Surrogate-model predictions

crystal & symmetry & case & theory & migration barrier [eV] \\
\hline
ZrO2 & P42/nmc & Bi migration by the interstitial mechanism, tetragonal, charge +1 & estimated r2SCAN meta-GGA & 1.26 \\